Machine-learning estimates, not calculations

Formula, Space group, System, Functional, Result
InGaZnO4, P2/m, "calcium replacing an indium atom paired with fluorine in place of one oxygen atom, an ordered alloy", ML-predicted HSE06, energy released by the reaction Ca_In(-1) + F_O(+1) → Ca_In–F_O(0) 0.64 eV
polar orthorhombic HfO2, -, nearest-neighbour pair of a single Lu atom replacing Hf and substitutional Al on the Hf site, ML-predicted HSE06, pair binding energy at total charge +2 1.24 eV